Values estimated by a neural network for possibly hypothetical materials (not first-principles results):

tetragonal Mg6 Ni1 Pt1 (P4/mmm) by ML-r2SCAN meta-GGA => interband ε2 (1.5 eV) 14.6
monoclinic As11 Si15 (P2/m), at 300 K by ML-r2SCAN+rVV10 => lattice thermal conductivity 23.3 W/(m K)
Ca3MoN4 (Pnma), at 300 K by ML-r2SCAN meta-GGA => median free path (heat carriers) 26.2 nm
orthorhombic As1 Ba1 P1 Sn1 (I2_12_12_1) by ML-r2SCAN+rVV10 and r2SCAN => electron polaron binding 15 meV
monoclinic Cr1 In5 La2 O18 Sc4 (Cm) by ML-r2SCANh => lead of parallel spins over the best other order 0 meV per magnetic atom
tetragonal Au1 Co1 Ni2 (P4/mmm) by ML-r2SCAN meta-GGA => interband ε2 (1.25 eV) 32.6
Y2Pt6CuB (R-3m) by ML-r2SCAN meta-GGA => volume 17.2 Å³ per atom
orthorhombic Ag2 In4 Mg1 Pt2 Sc6 (Amm2) by ML-r2SCAN meta-GGA => formation energy with spin-orbit coupling -0.68 eV/atom
rhombohedral Ca1 F12 Mo3 (R-3) by ML-r2SCAN meta-GGA => magnetisation 0.163 T
monoclinic La6 Ni1 Se3 Sn4 Te4 (C2/m) by ML-r2SCAN+rVV10 => daylight through a 10 nm film 43.4 %
orthorhombic N4 Pt1 Ti6 (Cmcm) by ML-r2SCAN meta-GGA => interband ε2 (0.5 eV) 79
CuIr2InSb4 (I-42m) by ML-r2SCAN meta-GGA => hydrostatic bulk modulus 107 GPa
Mg2Al3CrO8 (R-3m), at 300 K by ML-r2SCAN+U => median speed (heat carriers) 5.32 km/s
rhombohedral C2 Nb1 V2 (R-3m) by ML-r2SCAN meta-GGA => states at Fermi level with spin-orbit coupling 0.503 per eV per atom
triclinic Al1 Ga1 In1 Pd1 Sn12 (P1) by ML-r2SCAN meta-GGA => interband ε2 (1.5 eV) 44.2
tetragonal Al6 Ba1 Ga1 Ge4 (P4/nmm) by ML-r2SCAN meta-GGA => permittivity at 633 nm (ε2) 22.3
Sr2YCu2AlO7 (Ima2) by ML-r2SCAN meta-GGA => bulk over shear modulus 1.91
rhombohedral C1 N2 O1 Ti6 (R3) by ML-r2SCAN meta-GGA => reflectance (633 nm) 50.2 %
orthorhombic Mg3 Ni1 Pt2 (Cmmm) by ML-r2SCAN meta-GGA => interband ε2 (0.5 eV) 44.3
orthorhombic As1 Ga1 Ir2 (Cmcm) by ML-r2SCAN meta-GGA => highest plasma frequency 5.28 eV
tetragonal Ga4 Mg1 Rh3 Y2 (P-4m2) by ML-r2SCAN meta-GGA => permittivity at 633 nm (ε2) 12.8
triclinic K4 Li1 Na1 P18 (P1) by ML-r2SCAN meta-GGA => predicted least direct gap 2.28 eV
orthorhombic Al2 Mg1 Pd3 (Imm2) by ML-r2SCAN meta-GGA => universal anisotropy index 1.35
BaMnPdGa (F-43m) by ML-r2SCAN meta-GGA => permittivity at 633 nm (ε2) 10.5